- Pr4O4Se3 [#38]: ML-r²SCAN double refraction 1.057
- C16H18O2 [#43]: ML-r²SCAN+rVV10 B 12 GPa
- Ru5Rh2V [I4/mmm]: ML-r²SCAN T_Debye 538 K
- Si(PO4)F [#62]: ML-r²SCAN zero-point energy (ZPE) 104 meV per atom
- FeGa4Zn5 [#123]: ML-r²SCAN 44 component of the elastic stiffness tensor in Voigt notation 36.6 GPa
- BaMgGa2Si [Imm2]: ML-r²SCAN daylight transmission at 10 nm thickness 19.0 %
- Ba2Ni3In5 [Ibam]: ML-r²SCAN total DOS at the Fermi energy 0.64 per eV per atom
- AgNiYF6 [#15]: ML-r²SCAN+U shifted to the HSE06 gap real refractive index (589 nm) 1.53
- Y3Mg3AgPdPt [P3m1]: ML-r²SCAN atomization energy per atom 3.96 eV atom⁻¹
- Fe2TaSe4 [C2/m]: ML-r²SCAN 11 component of the elastic stiffness tensor in Voigt notation 72 GPa
- Mn2TiS4 [#95]: ML-r²SCAN+U widest phononic band gap 4 cm-1
- TiFeMoGa [#216]: ML-r²SCAN T_Debye 454 K